Learned estimates of DFT results for possibly hypothetical materials.

Task: estimate the ML-r2SCAN shifted to the HSE06 gap result for trigonal BeGa₂N₂ (space group P3m1, No. 156).
Answer: direct absorption at 589 nm 0.1 per μm

Q: What does ML-r2SCAN + spin-orbit coupling give for Cs2SnTe3 (space group C2/m)?
A: The conduction spin splitting coefficient α is 0.0000 eV Å.

Task: estimate the ML-r2SCAN+rVV10 result for orthorhombic ordered C₂NOBr₀.₅Cl₀.₅ (space group Pnma, No. 62).
Answer: electron density of states mass 7.2 m_e

Task: estimate the ML-r2SCAN result for orthorhombic CrPdPt (space group Cmcm, No. 63).
Answer: bulk over shear modulus 2.31

Q: What does ML-r2SCAN give for CsYSiS4 (space group P21/m)?
A: The r2SCAN gap without the coupling is 3.00 eV.

Task: estimate the ML-r2SCAN + spin-orbit coupling result for NaPdRhO4 (space group Imma).
Answer: conduction spin splitting coefficient α 0.0000 eV Å

Q: What does ML-r2SCAN+rVV10 give for LiCdGaTe3 (space group Cm)?
A: The vibrational free energy (200 K) is -8.3 meV/atom.

Q: What does ML-r2SCAN+rVV10 give for rhombohedral ordered Mg₀.₂₅Zn₀.₇₅Te (space group R3̄, No. 148)?
A: The electron density of states mass is 0.155 m_e.

Q: What does ML-r2SCAN+U give for orthorhombic ordered Ca₀.₇₅Sr₀.₂₅O (space group Cmmm, No. 65) (at 300 kelvin)?
A: The lattice thermal conductivity (c) is 10.0 W/(m K).

Task: estimate the ML-r2SCAN result for hexagonal La₃Al₈Ni₉Ag₃ (space group P6̄m2, No. 187).
Answer: Debye temperature 321 K

Q: What does ML-r2SCAN give for cubic Cu₃ScS₄ (space group P4̄3m, No. 215)?
A: The size of the spin polarisation at Fermi level is 38.1 %.

Q: What does ML-r2SCAN give for Sc2Pd4GeGa (space group Amm2)?
A: The mean interband ε2 from 800 to 2500 nm is 28.3.

Q: What does ML-r2SCAN+rVV10 and r2SCAN give for CsK2Mg2Cl7 (space group P-1)?
A: The electron Frohlich coupling is 3.8.

Task: estimate the ML-r2SCAN result for tetragonal LaZnRu (space group P4/nmm, No. 129).
Answer: absorption of a small sphere in water (400 to 700 nm) 12.3 μm²/μm³

Q: What does ML-r2SCAN give for trigonal La₄In₇Cu₈Au₃ (space group P3m1, No. 156)?
A: The lowest plasmon is 11.9 eV.

Task: estimate the ML-r2SCAN result for Sc4Rh2PdAu (space group R-3m).
Answer: elastic constant (C11) 187 GPa